Properties predicted by machine learning for possibly hypothetical materials:

Eu/GaAs(110) stack
functional: ML-r2SCAN
γ_int: -2.86 J/m2

NiB/ZnO(0001̄) stack
functional: ML-r2SCAN
γ_int: 0.87 J/m2